Machine-learning estimates, not calculations

With surrogate r2SCAN+rVV10, we obtain for I41/a SrWO4(101) on P63mc CdS(10-10) an interface separation energy of 0.63 J/m2.
Calculations on hexagonal ZrB2(0001) on D03-ordered Fe3Al(100) with surrogate r2SCAN+rVV10 yield an interface separation energy of 5.77 J/m2.
Calculations on orthorhombic Hf3AlN(010) on rhombohedral NiTiO3(0001) with surrogate r2SCAN+rVV10 (remark: this method failed a lab check: work of separation) yield an interface separation energy of 2.92 J/m2.
With surrogate r2SCAN+rVV10, we obtain for orthorhombic perovskite SrNbO3(100) on orthorhombic P(010) (remark: this method failed a lab check: work of separation) an interface separation energy of 1.32 J/m2.
Calculations on Al-terminated 211 MAX-structured V2AlC(0001) covered by CuZn(110) with surrogate r2SCAN+rVV10 (remark: this method has passed no lab check, and failed one on pairs that react) yield a work of interfacial separation per unit area of 2.89 J/m2.
Calculations on marcasite-type NiSb2(101) on hexagonal Co(0001) with surrogate r2SCAN+rVV10 yield an interface separation energy of 2.23 J/m2.
Calculations on monoclinic TaSb2(20-1) on NaCl-type NdTe(100) with surrogate r2SCAN+rVV10 yield an interface separation energy of 1.17 J/m2.
Calculations on F-43m ScAuSn(100) on P4/nmm PrOCl(001) with surrogate r2SCAN+rVV10 yield an interface separation energy of 0.45 J/m2.
With surrogate r2SCAN+rVV10, we obtain for orthorhombic MoGe2(001) on tetragonal CsAgO(110) (remark: this method failed a lab check: work of separation) an interface separation energy of 0.74 J/m2.
With surrogate r2SCAN+rVV10, we obtain for cubic LaRu2(111) on cubic YP(100) an interface separation energy of 1.58 J/m2.
Calculations on rhombohedral Ca2Pt3O8(0001) on rhombohedral B6As(0001) with surrogate r2SCAN+rVV10 yield an interface separation energy of 2.95 J/m2.
With surrogate r2SCAN+rVV10, we obtain for tetragonal MnIr(110) on tetragonal AgInSe2(110) (remark: this method failed a lab check: work of separation) an interface separation energy of 1.98 J/m2.
Calculations on face-centered cubic Ac(100) on orthorhombic FeAl3Si2(001) with surrogate r2SCAN+rVV10 yield an interface separation energy of 2.42 J/m2.
Calculations on P63/mmc Tl(10-11) on P63/mmc Ti(0001) with surrogate r2SCAN+rVV10 yield an interface separation energy of 2.17 J/m2.
With surrogate r2SCAN+rVV10, we obtain for hexagonal Cd(10-10) on tetragonal Zr5Te4(110) an interface separation energy of 0.94 J/m2.
Calculations on hexagonal Hf(10-10) on hexagonal close-packed Os(0001) with surrogate r2SCAN+rVV10 yield an interface separation energy of 5.27 J/m2.
With surrogate r2SCAN+rVV10, we obtain for hexagonal Pt2Si3(10-10) on tetragonal TiAl(110) an interface separation energy of 2.89 J/m2.
Calculations on tetragonal FePt(101) on tetragonal CrO2(101) with surrogate r2SCAN+rVV10 yield an interface separation energy of 2.35 J/m2.
Calculations on orthorhombic Ni2Si(001) on orthorhombic MgTi2O5(001) with surrogate r2SCAN+rVV10 (remark: this method failed a lab check: work of separation) yield an interface separation energy of 1.61 J/m2.
With surrogate r2SCAN+rVV10, we obtain for C15 PrPt2(111) on L12 ScRh3(111) an interface separation energy of 3.8 J/m2.
With surrogate r2SCAN+rVV10, we obtain for rock salt-structured BaO(001) covered by Ga(010) (remark: this method failed a lab check: a work of adhesion's change between two substrates) a work of interfacial separation per unit area of 0.97 J/m2.
With surrogate r2SCAN+rVV10, we obtain for cubic ZrO2(110) on tetragonal Sr4P2O(110) an interface separation energy of 1.02 J/m2.
With surrogate r2SCAN+rVV10, we obtain for TiSi2(010) (Cmcm) on cubic LuRh2(110) an interface separation energy of 4.57 J/m2.
With surrogate r2SCAN+rVV10, we obtain for Cr(110) on YB-ended YB2(11−21) (aluminium diboride structure) (remark: this method has passed no lab check, and failed one on pairs that react) a work of interfacial separation per unit area of 4.05 J/m2.
With surrogate r2SCAN+rVV10, we obtain for I41/amd Mo2N(101) on Fd-3m HfMo2(110) an interface separation energy of 5.09 J/m2.
With surrogate r2SCAN+rVV10, we obtain for α-W(110) on orthorhombic Ca2Ga2O5(110) (remark: this method failed a lab check: work of separation) an interface separation energy of 1.42 J/m2.
Calculations on hexagonal LaCu2(10-11) on cubic LaMg(110) with surrogate r2SCAN+rVV10 yield an interface separation energy of 1.85 J/m2.
With surrogate r2SCAN+rVV10, we obtain for cubic RbBr(110) on cubic SiC2N4(100) an interface separation energy of 0.44 J/m2.
Calculations on monoclinic Ir4Si5(10-1) on pyrochlore Bi2Ru2O7(111) with surrogate r2SCAN+rVV10 yield an interface separation energy of 2.55 J/m2.
Calculations on rhombohedral Ni3C(11-23) on α-GaGeTe(0001) with surrogate r2SCAN+rVV10 (remark: this method failed a lab check: work of separation) yield an interface separation energy of 1.1 J/m2.
Calculations on I4/mcm Mo5Ge3(101) on Pnna SnWO4(010) with surrogate r2SCAN+rVV10 (remark: this method failed a lab check: work of separation) yield an interface separation energy of 1.63 J/m2.
With surrogate r2SCAN+rVV10, we obtain for andalusite-structured Al2SiO5(001) covered by Ir(001) (remark: this method failed a lab check: a work of adhesion's change between two substrates) a work of interfacial separation per unit area of 1.28 J/m2.